Machine-learning estimates, not calculations

- Ag3Sn(001)/CoGe(100) junction: ML-r²SCAN+rVV10 work of separation W_sep 2.01 J m-2
- GaGeTe(0001)/SiGe(110) junction: ML-r²SCAN+rVV10 work of separation W_sep 0.3 J m-2
- Bi4Si3O12(110)/ZrS3(001) junction: ML-r²SCAN+rVV10 work of separation W_sep 0.23 J m-2
- monoclinic Al2O3(100)/GeSe(100) junction: ML-r²SCAN+rVV10 work of separation W_sep 0.41 J m-2
- CaGe2O5(010)/GeSe(100) junction: ML-r²SCAN+rVV10 work of separation W_sep 0.38 J m-2
- hexagonal Co(10-11)/Fe(100) junction: ML-r²SCAN+rVV10 work of separation W_sep 4.62 J m-2
- I4/mmm TiGa3(001) on P63/mmc Nb2AlC(0001): ML-r²SCAN+rVV10 work of separation W_sep 4.47 J m-2
- Im-3m K(110) on Pm-3n Nb3Sn(111): ML-r²SCAN+rVV10 work of separation W_sep 0.89 J m-2
- Dy(0001)/PtAs2(100) junction: ML-r²SCAN+rVV10 (remark: this method failed a lab check: work of separation) work of separation W_sep 3.28 J m-2
- I4/mmm In(110) on Fm-3m PbS(110): ML-r²SCAN+rVV10 (remark: this method failed a lab check: work of separation) work of separation W_sep 0.63 J m-2
- BaSnO3(100)/Cu2HgSiTe4(001) junction: ML-r²SCAN+rVV10 work of separation W_sep 1.03 J m-2
- LiPb(10-11)/Hf3Ge2(110) junction: ML-r²SCAN+rVV10 work of separation W_sep 2.18 J m-2
- YB6(110)/TlBr(110) junction: ML-r²SCAN+rVV10 (remark: this method failed a lab check: work of separation) work of separation W_sep 1.14 J m-2
- tetragonal HfO2(001)/La2O2Te(102) junction: ML-r²SCAN+rVV10 work of separation W_sep 0.75 J m-2
- HoTl(110)/ScB12(110) junction: ML-r²SCAN+rVV10 work of separation W_sep 3.23 J m-2
- K(110) deposited on 4H-structured SiC(10−10): ML-r²SCAN+rVV10 (remark: this method failed its lab check) work of separation W_sep 1.22 J m-2
- Im-3m Li(110) on Pm-3m Pd3Sn(110): ML-r²SCAN+rVV10 work of separation W_sep 2.74 J m-2
- Rh(001) on WSi2(101) (molybdenum disilicide structure): ML-r²SCAN+rVV10 (remark: this method has passed no lab check, and failed one on pairs that react) work of separation W_sep 5.03 J m-2
- Mo(110)/HfB2(0001) junction: ML-r²SCAN+rVV10 work of separation W_sep 5.41 J m-2
- Bi2Se3(0001)/FeP2(001) junction: ML-r²SCAN+rVV10 work of separation W_sep 0.83 J m-2
- Cu3Au(111) deposited on Ti-ended Ti2AlN(0001): ML-r²SCAN+rVV10 (remark: this method has passed no lab check, and failed one on pairs that react) work of separation W_sep 4.27 J m-2
- RbTbSe2(10-14)/BaTiF6(11-20) junction: ML-r²SCAN+rVV10 work of separation W_sep 0.38 J m-2
- InSe(0001) (P-6m2)/Rb2TeCl6(111) junction: ML-r²SCAN+rVV10 work of separation W_sep 0.2 J m-2
- Fm-3m SnTe(100) on I-42d CuAlS2(110): ML-r²SCAN+rVV10 work of separation W_sep 0.48 J m-2